La2Cu2Zn (space group Cmmm) by ML-r2SCAN meta-GGA -> plasma frequency ω_p 4.06 eV
Si(110) covered by ZrRu2, with Au segregated at the interface by ML-r2SCAN meta-GGA -> energy per unit interface area -0.20 J m-2
a-SiHfOx (Si:Hf = 65:35) by ML-r²SCAN+rVV10 (remark: a learned potential made the glass) -> elastic modulus (E) 77 GPa
amorphous Si51Ca38Ti11 oxide by ML-r²SCAN+rVV10 (remark: a learned potential made the glass) -> energy of formation ΔE_f -3.19 eV atom⁻¹
Tc5Ge2RuW3N6 (space group P-6m2) by ML-r2SCAN meta-GGA -> bulk modulus B 314 GPa
Sr2GaSbS5 (space group Cmc21), Si on Sb's site by an ML model of the study of a defect (r²SCAN+rVV10, against HSE06's band edges) (remark: further charges may be stable) -> formation energy of the defect with the Fermi level at mid-gap, under growth conditions that favour it 1.38 eV
Rb2TeAs2 (space group Ibam) by ML-r²SCAN and r²SCAN+rVV10 -> static dielectric constant κ 7.6
Sr4Ta2V2ReNi4(10-11) (space group P-3) by ML-r2SCAN meta-GGA -> r²SCAN adsorption energy of S -3.35 eV
K0.5Ag0.5NbO3/La0.5Bi0.5ScO3 interface on a (001) La0.5Bi0.5Al0.75Sc0.25O3 substrate by an ML model of a dielectric-dependent hybrid + spin-orbit coupling (remark: this method failed a lab check) -> VBM of the first layer relative to the second layer -0.46 eV
Sr3Cu7Ga4 (space group C2/m) by ML-r2SCAN meta-GGA -> plasma frequency ω_p 3.80 eV
Ba2RuH6 (space group P1), temperature: 300 by ML-r2SCAN meta-GGA -> r2SCAN-BTE orientationally averaged lattice thermal conductivity at 300 K in the isotopically pure limit 4.6 W/m·K
Pb(100)/Sr3Ti2O7(001) by ML-r²SCAN+rVV10 with HSE06 band edges (remark: this method failed a lab check) -> electron barrier height 0.73 eV
SnSe2 (space group P-3m1), Se vacancy (Vac_Se) diffusion, path: the easiest by ML-r²SCAN+rVV10 on a learned potential's paths -> migration barrier 1.24 eV
SnAl2Se5 (space group C2/c) by ML-r²SCAN+U -> bulk modulus B 32.5 GPa
ZrTiZn2Co2Rh2 (space group P6/mmm) by ML-r2SCAN meta-GGA (remark: without LO-TO splitting) -> top zone-centre optical mode 287 cm-1
Li4SrP2 (space group R-3m) by ML-r2SCAN meta-GGA -> shear modulus G 38.4 GPa
amorphous silicon boron aluminum oxynitride (Si0.77B0.14Al0.09O1.49N0.263) by ML-r²SCAN+rVV10 (remark: a learned potential made the glass) -> density 2.31 g cm⁻³
ScAlIn2As4 (space group P21/c) by ML-r2SCAN meta-GGA (remark: without LO-TO splitting) -> top zone-centre optical mode 346 cm-1
Y4Mg3Ag (space group P4/mmm), (001) surface by ML-r2SCAN meta-GGA -> E_vac − E_F 3.41 eV
bilayer Re3Te4Cl by ML-r²SCAN+rVV10 (remark: this method failed a lab check) -> work of separation 0.341 J m-2
AlCuPbF10 (space group I-4m2) by ML-HSE06 hybrid DFT -> high-frequency dielectric constant ε_∞ 2.76
N in Pt at 900 K by ML-r2SCAN meta-GGA -> intergranular segregation free energy -0.31 eV
a-Se0.68Ge0.32 by ML-r²SCAN+D3 (remark: a learned potential made the glass) -> per-atom formation energy -0.17 eV atom⁻¹
Ra5Na2O5(O2)2 (space group I4/mmm) by ML-r2SCAN meta-GGA -> static dielectric constant κ 20.1